Machine-learning estimates for materials that may not exist

## NaZnInAs₂ in No. 62, carriers: electrons
ML-HSE06 with spin-orbit coupling where it matters, over all directions results
electron effective mass m*: 0.092 m0

## C₁₂H₅N₅Zn₂S₆ in No. 2
ML-r2SCAN+rVV10 results
electron effective mass m*: 8.2 m0

## Sr₂CaCuTeOsO₉ in No. 1
ML-DFT (r2SCAN) results
electron effective mass m*: 4.8 m0

## PdTi₂O₆ in No. 65
ML-DFT (r2SCAN) results
electron effective mass m*: 0.61 m0

## HgZn₃(CO₃)₄ in No. 107
ML-DFT (r2SCAN) results
electron effective mass m*: 0.76 m0

## CsBa₂IO₆ in No. 148
ML-DFT (r2SCAN) results
electron effective mass m*: 0.63 m0

## Tl₂YInCl₆ in No. 148
ML-r2SCAN+rVV10 results
electron effective mass m*: 0.79 m0

## Cu₂InAlTe₄ in No. 143
ML-r2SCAN+rVV10 results
electron effective mass m*: 0.168 m0